crystal; space group; method; interband ε2 (1.5 eV)
Nb6ScSn; Pm-3; ML-r²SCAN; 34.8
Ni3Co2In3; #189; ML-r²SCAN; 24.1
YbEu3Zr2Ti6In8; #107; ML-r²SCAN; 24.7
HfTi5Os4; #123; ML-r²SCAN; 23.6
TbAu2Ge2; #129; ML-r²SCAN; 23.2
Ba2Rh3Ir; #166; ML-r²SCAN; 35.9
Ag7O8(PO3); #42; ML-r²SCAN; 4.67
O2ZnBr; #11; ML-r2SCAN+rVV10; 1.27
MgNi6CaN2; #225; ML-r²SCAN; 11.6
Mg5U8BeIn2Cu3; #155; ML-r²SCAN; 34.9
Sc5TiC4; C2/m; ML-r²SCAN; 17.6
MnLa2InO; #123; ML-r²SCAN; 21.2
Ca2BeZn8SiPt11; Ima2; ML-r²SCAN; 25.2
Hf5Sc3FeRu5; #115; ML-r²SCAN; 23.0
Ga2Ge7; R-3m; ML-r²SCAN; 9.8
MgPt2In; P4/mmm; ML-r²SCAN; 13.0
Ni5Zn6; #71; ML-r²SCAN; 21.7
Ti2RhPdH2Al2; #189; ML-r²SCAN; 24.1
Mg4GaAg2In; #166; ML-r²SCAN; 27.9
Ba2MgCu3Ge4; #115; ML-r²SCAN; 11.8
Cu8In3Sn; R3m; ML-r²SCAN; 41.3
Ca3Pt2Si4; C2/m; ML-r²SCAN; 14.7
BaGe14Sb2P18Au21; #8; ML-r²SCAN; 18.0
Ti2Al4AgAs5Rh3; #156; ML-r²SCAN; 16.4